Crystal, Symmetry, Theory, Remark, Result
Ca8MgNb3Ga5Au, P63/mmc, ML-r2SCAN, -, reflectance (450 nm) 51.4 %
Sr2Cu(SbO4)2, C2/m, ML-r²SCAN and HSE06, -, birefringence 0.135
HfSi2 contact on 6H-SiC(000-1), -, ML-r²SCAN with HSE06 band edges, this method failed a lab check, hole barrier 1.45 eV
BiH10Mn8O12, P-1, ML-r²SCAN+U+rVV10, -, log moment slope with log volume 0.07
Li3AcV2Se6, P-1, ML-r2SCAN, -, distance to the next conduction band of its spin 0.13 eV
Ca2AgSbO6, P21/m, ML-r²SCAN with spin–orbit coupling, -, valence spin splitting 0.00 meV
Tl3BiSc2S6, C2/m, ML-r²SCAN shifted to the HSE06 gap, -, birefringence at 589 nm 0.126
TiMn6Sn6, P6/mmm, ML-r2SCAN, -, daylight through a 10 nm film 22.8 %
LaCoInO5, P21/c, ML-r2SCAN, -, hole polaron binding 171 meV
TiSbNi2, P4/mmm, ML-r2SCAN, -, width of hyperbolic range 0.000 eV
Mg10SnBi6AsP, Pna21, ML-HSE06, -, birefringence 0.107
K4TlBr5, Immm, ML-r²SCAN+rVV10 shifted to the HSE06 gap, -, Abbe number 23.0